These calculated values have been blurred a little, so none is exact

compound & symmetry & system & functional & remark & result \\
\hline
diamond cubic silicon & - & S–As defect pair (S$_{Si}$–As$_{Si}$) & approximate HSE06 hybrid DFT & - & binding energy of the complex for Fermi energy at mid-gap (> 0 is attractive) 1.02 eV \\
alpha-alumina & R$\bar{3}$c & Ga–C defect pair (Ga$_{Al}$–C$_{Al}$) & approximate HSE06 hybrid DFT & C_Al–Ga_Al(-5) can rearrange into a lower defect; C_Al–Ga_Al(-5) has rearranged away from the named sites; the host may rearrange around C_Al–Ga_Al(-5); some electrons of C_Al–Ga_Al(-5) may be the host's own; C_Al–Ga_Al(-5) may not be converged; the host may rearrange around C_Al(-3); some electrons of Ga_Al(-2) may be the host's own & binding energy of the complex for C$_{Al}$′′′ + Ga$_{Al}$′′ → (C$_{Al}$–Ga$_{Al}$)′′′′′ (> 0 is attractive) 1.38 eV \\
monoclinic hafnium oxide & P2$_{1}$/c & N–C defect pair (N$_{O}$–C$_{O}$) & approximate HSE06 hybrid DFT & a level of C_O–N_O may be missing & charge-state transition level (3+/2+) referenced to the VBM 2.79 eV \\